Estimated by a model fitted to DFT

Within ML-estimated r2SCAN+rVV10, the Pm-3m BaNbO3(100)/Pnma YCuS2(100) interface (remark: this method failed a lab check: work of separation) is found to have an ideal work of separation of 1 J m-2. Within ML-estimated r2SCAN+rVV10, the BeO(10−10)/Y(0001) interface (remark: this method failed a lab check: a work of adhesion's change between two substrates) is found to have an ideal work of separation of 0.9 J m-2. Within ML-estimated r2SCAN+rVV10, the Fm-3m Al(100)/Pm-3m NdHg(111) interface is found to have an ideal work of separation of 2 J m-2. the I4/mmm In(101)/I4/mmm ZrAl3(001) interface was studied in ML-estimated r2SCAN+rVV10, where its ideal work of separation equals 1.7 J m-2.